Machine-learning estimates, not calculations

{"compound": "Pt(111) bonded to Mo-terminated Mo3Si(001)", "method": "estimated r2SCAN+rVV10", "remark": "this method has passed no lab check, and failed one on pairs that react", "work of separation [J/m²]": 4.5}
{"compound": "Rh(111) bonded to TiSi-terminated Ti5Si3(0001)", "method": "estimated r2SCAN+rVV10", "remark": "this method has passed no lab check, and failed one on pairs that react", "work of separation [J/m²]": 5.4}